formula & symmetry & method & product of resistivity and electron mean free path along the least favourable axis [×10⁻¹⁶ Ω m²] \\
\hline
hafnium ruthenium silicide (Hf₂Ru₃Si₄) & #15 & ML-r2SCAN meta-GGA & 86 \\